Learned estimates of DFT results for known or invented materials

rhombohedral Ti$_3$MnO$_6$ (R3m, no. 160) was studied in ML-r2SCAN+U, where its estimated E$_g$ equals 0.53 eV. amorphous Co95La5 oxide was studied in ML-r2SCAN+rVV10 (remark: a learned potential made the glass), where its energy of formation from the elements equals -1.67 eV per atom. Within ML-r2SCAN+rVV10, monoclinic Sr$_4$RhTe$_3$ (P2/c, no. 13) is found to have an intraband plasma frequency of 1.00 eV. Within ML-hybrid DFT (HSE06), orthorhombic Ag$_2$RbMnSe$_4$ (Pmn2$_1$, no. 31) is found to have an estimated E$_g$ of 0.00 eV. monolayer PdS2 on Pt3Sn(111) was studied in ML-r2SCAN+rVV10, where its work of adhesion W$_{adh}$ for rigid separation equals 1.09 J m-2. amorphous Co37Fe42B21 was studied in ML-DFT (r2SCAN) (remark: a learned potential made the glass), where its energy of formation from the elements equals 0.01 eV per atom. Within ML-hybrid DFT (HSE06), monoclinic Li$_6$W$_2$Te$_3$Se$_4$ (C2, no. 5) is found to have an estimated E$_g$ of 1.11 eV. Within ML-hybrid DFT (HSE06), non-crystalline La$_{0.41}$Si$_{0.37}$Al$_{0.22}$O$_x$ (remark: a learned potential made the glass) is found to have an estimated band gap (tail states included) of 5.63 eV.